Values estimated by a neural network for materials that may not exist

a-Sn-Zn-Ga-Si-O (cation ratio Sn:Zn:Ga:Si = 71:10:10:9) was studied in ML-r2SCAN (remark: a learned potential made the glass), where its static dielectric constant equals 13.
Within ML-r2SCAN, a-Y-Ge-O (cation ratio Y:Ge = 62:38) (remark: a learned potential made the glass) is found to have a static dielectric constant of 15.
amorphous Hf44La41Co15 oxide was studied in ML-r2SCAN (remark: a learned potential made the glass), where its static dielectric constant equals 21.
Within ML-r2SCAN, amorphous Ge23Ba33Se20S24 (remark: a learned potential made the glass) is found to have a static dielectric constant of 16.
Within ML-r2SCAN, amorphous Sb84Zr16 oxynitride with 10% N (remark: a learned potential made the glass) is found to have a static dielectric constant of 22.
Within ML-r2SCAN, amorphous germanium-arsenic-selenium (27 at.% Ge, 47 at.% As and 26 at.% Se) (remark: a learned potential made the glass) is found to have a static dielectric constant of 16.
a-Ga₃AsTe was studied in ML-r2SCAN (remark: a learned potential made the glass), where its static dielectric constant equals 20.
Within ML-r2SCAN, amorphous Si70H30 at 2.115 g/cm³ (remark: a learned potential made the glass) is found to have a static dielectric constant of 13.
Within ML-r2SCAN, a-Ta-Ge-O (cation ratio Ta:Ge = 53:47) (remark: a learned potential made the glass) is found to have a static dielectric constant of 12.
Within ML-r2SCAN, a-Ca₃₇.₁P₁₁.₁O₂₅.₉N₂₅.₉ (remark: a learned potential made the glass) is found to have a static dielectric constant of 14.
Within ML-r2SCAN, a-Ga-Sn-Zn-W-O (cation ratio Ga:Sn:Zn:W = 33:32:25:10) (remark: a learned potential made the glass) is found to have a static dielectric constant of 14.
Within ML-r2SCAN, amorphous Fe92Si8 oxide (remark: a learned potential made the glass) is found to have a static dielectric constant of 14.
a-Ga-Zn-Sn-O (cation ratio Ga:Zn:Sn = 49:26:25) was studied in ML-r2SCAN (remark: a learned potential made the glass), where its static dielectric constant equals 13.
Within ML-r2SCAN, amorphous Ba43Ta24La18Ti15 oxide (remark: a learned potential made the glass) is found to have a static dielectric constant of 16.
Within ML-r2SCAN, amorphous Zr57Ta43 oxide (remark: a learned potential made the glass) is found to have a static dielectric constant of 22.
a-IGZO (In:Ga:Zn = 48:30:22) was studied in ML-r2SCAN (remark: a learned potential made the glass), where its static dielectric constant equals 14.